{"compound": "GaSb(110)/ZrIr₃ interface", "method": "ML-r2SCAN", "interface energy [J/m²]": 0.66}
{"compound": "H-terminated diamond(100)/Ti₃Rh₅ interface", "method": "ML-r2SCAN", "interface energy [J/m²]": 2.40}